Estimates, from a fitted model

ML-estimated Debye temperature [K]:
intermetallic Ga<sub>0.1372</sub>In<sub>0.5488</sub>Pd<sub>0.782</sub>Au<sub>0.532</sub>: 202
Ca2.33Tm1.67Bi3: 186
intermetallic Zr<sub>2</sub>FeIn<sub>8</sub>: 231
TaPtSn: 242
copper antimonide CuSb<sub>2</sub> (#58): 240
TiSiIr (#62): 386
intermetallic LiRhIn<sub>5</sub> (#123): 222
aluminum osmium germanide AlOs<sub>2</sub>Ge: 358